* YB2 on GaN(000-1): ML-r²SCAN with HSE06 band edges (remark: this method failed a lab check) electron injection barrier -0.28 eV
* ZrPd3 on Si(110), with segregated In: ML-r²SCAN with HSE06 band edges (remark: this method failed a lab check) electron injection barrier 0.57 eV
* film of VIr3 on AlP(001): ML-r²SCAN with HSE06 band edges (remark: this method failed a lab check) electron injection barrier 0.74 eV
* Pt3Ga on F-terminated diamond(001): ML-r²SCAN with HSE06 band edges (remark: this method failed a lab check) electron injection barrier 1.89 eV
* BaSi6 on Si(110): ML-r²SCAN with HSE06 band edges (remark: this method failed a lab check) electron injection barrier 0.66 eV
* film of IrTe2 on SiGe(001): ML-r²SCAN with HSE06 band edges (remark: this method failed a lab check) electron injection barrier 0.76 eV
* film of Sc5Sn3 on Si(111): ML-r²SCAN with HSE06 band edges (remark: this method failed a lab check) electron injection barrier 0.21 eV
* ZrBi on GaN(0001): ML-r²SCAN with HSE06 band edges (remark: this method failed a lab check) electron injection barrier 0.55 eV
* film of GdB2 on 6H-SiC(0001): ML-r²SCAN with HSE06 band edges (remark: this method failed a lab check; 4f levels left out) electron injection barrier 1.05 eV
* film of ScH2 on ZnSe(001): ML-r²SCAN with HSE06 band edges (remark: this method failed a lab check) electron injection barrier 0.57 eV
* film of Ti2N on InGaP2(001): ML-r²SCAN with HSE06 band edges (remark: this method failed a lab check) electron injection barrier 0.79 eV
* film of Zr5Pb3 on AlN(000-1): ML-r²SCAN with HSE06 band edges (remark: this method failed a lab check) electron injection barrier 2.15 eV
* film of RhSn on Si(111): ML-r²SCAN with HSE06 band edges (remark: this method failed a lab check) electron injection barrier 0.62 eV
* film of PdSn3 on β-Ga2O3(010): ML-r²SCAN with HSE06 band edges (remark: this method failed a lab check) electron injection barrier 0.88 eV
* film of HfGe on ZnO(0001): ML-r²SCAN with HSE06 band edges (remark: this method failed a lab check) electron injection barrier -0.84 eV
* film of NbNi3 on Cd2SeTe(001): ML-r²SCAN with HSE06 band edges (remark: this method failed a lab check) electron injection barrier 0.11 eV
* ZrGa on N-terminated diamond(110): ML-r²SCAN with HSE06 band edges (remark: this method failed a lab check) electron injection barrier 2.70 eV
* film of Nb3Rh on InGaAs2(001): ML-r²SCAN with HSE06 band edges (remark: this method failed a lab check) electron injection barrier -0.05 eV
* film of NbCrN on GaN(000-1): ML-r²SCAN with HSE06 band edges (remark: this method failed a lab check) electron injection barrier 0.89 eV
* film of RhAs on Si(001), with Pt segregation: ML-r²SCAN with HSE06 band edges (remark: this method failed a lab check) electron injection barrier 0.68 eV
* Zr2Ga on BAs(110): ML-r²SCAN with HSE06 band edges (remark: this method failed a lab check) electron injection barrier 1.34 eV
* film of ScZn on β-Ga2O3(100): ML-r²SCAN with HSE06 band edges (remark: this method failed a lab check) electron injection barrier 0.00 eV
* film of Nb5Sb4 on Ge(001): ML-r²SCAN with HSE06 band edges (remark: this method failed a lab check) electron injection barrier 0.57 eV
* film of ZrGe on 4H-SiC(0001): ML-r²SCAN with HSE06 band edges (remark: this method failed a lab check) electron injection barrier 1.20 eV
* TaIr on Ga2AsP(001): ML-r²SCAN with HSE06 band edges (remark: this method failed a lab check) electron injection barrier 0.93 eV
* film of HfGe2 on SiGe(110): ML-r²SCAN with HSE06 band edges (remark: this method failed a lab check) electron injection barrier 0.68 eV
* film of Y5Si3 on InAs(110): ML-r²SCAN with HSE06 band edges (remark: this method failed a lab check) electron injection barrier -0.51 eV
* film of Mg2Y on ZnO(000-1): ML-r²SCAN with HSE06 band edges (remark: this method failed a lab check) electron injection barrier -0.14 eV
* AuCu on c-BN(110): ML-r²SCAN with HSE06 band edges (remark: this method failed a lab check) electron injection barrier 2.52 eV
* film of Mo2C on diamond(110): ML-r²SCAN with HSE06 band edges (remark: this method failed a lab check) electron injection barrier 4.24 eV
* film of W on ZnO(0001): ML-r²SCAN with HSE06 band edges (remark: this method failed a lab check) electron injection barrier -0.57 eV
* film of Yb3Si5 on ZnO(0001): ML-r²SCAN with HSE06 band edges (remark: this method failed a lab check) electron injection barrier -0.58 eV